Within ML-r²SCAN+rVV10, hexagonal Cs2TlV14Bi6 (space group #175) is found to have a density of 7.77 g/cm³.
trigonal Rb24La7MoSb16O48 (space group #164) was studied in ML-r²SCAN, where its density equals 4.86 g/cm³.